{"compound": "interface of GaSb with InAs1−xPx (x = 0.625) grown on In0.375Ga0.625As(001)", "method": "ML-HSE06 + spin-orbit coupling", "remark": "this method failed a lab check", "valence band offset ΔEv (positive if lower in InAs0.375P0.625) [eV]": 1.06}
{"compound": "interface of InxAl1−xAs (x = 0.5625) with InxAl1−xP (x = 0.6875) grown on GaAs(001)", "method": "ML-HSE06 + spin-orbit coupling", "remark": "this method failed a lab check", "valence band offset ΔEv (positive if lower in In0.6875Al0.3125P) [eV]": 0.52}
{"compound": "Zn0.375Cd0.625S0.0625Se0.9375/In0.875Al0.125As on InP(001)", "method": "ML-HSE06 + spin-orbit coupling", "remark": "this method failed a lab check", "valence band offset ΔEv (positive if lower in In0.875Al0.125As) [eV]": -0.87}
{"compound": "interface of ZnxCd1−xSe (x = 0.625) with AlAs1−xSbx (x = 0.4375) grown on InAs0.5P0.5(110)", "method": "ML-HSE06 + spin-orbit coupling", "remark": "this method failed a lab check", "valence band offset ΔEv (positive if lower in AlAs0.5625Sb0.4375) [eV]": -0.93}